Ca1 O8 Te2 U1 (C2/m) / ML-r2SCAN+rVV10 / average electron effective mass 19.7 m_e
ZrNAt (Pmmn) / ML-r2SCAN+rVV10 / average electron effective mass 0.48 m_e
C7H8F3P (P4bm) / ML-r2SCAN+rVV10 / average electron effective mass 2.9 m_e
C15H10BrClO3 (P-1) / ML-r2SCAN+rVV10 / average electron effective mass 7.7 m_e
LaP2O2N3 (P21/c) / ML-r2SCAN meta-GGA / average electron effective mass 5.5 m_e
O12 Sc5 W2 (C2/m) / ML-r2SCAN+U / average electron effective mass 3.4 m_e
Cd1 Cl8 Rb6 (Fm-3m) / ML-r2SCAN+rVV10 / average electron effective mass 0.57 m_e
C15H14N4O4 (P-1) / ML-r2SCAN meta-GGA / average electron effective mass 8.7 m_e
Cs1 Cu1 Pu1 Se3 (Cmcm) / ML-r2SCAN+rVV10 / average electron effective mass 8.4 m_e
Cr3 Mn2 Ni6 O16 (C2/c) / ML-r2SCAN+U / average electron effective mass 4.8 m_e
Hg1 O4 Y2 (C2/m) / ML-r2SCAN+U / average electron effective mass 1.13 m_e
Bi1 Ce1 S4 Tl2 (P2/m) / ML-r2SCAN+rVV10 / average electron effective mass 0.31 m_e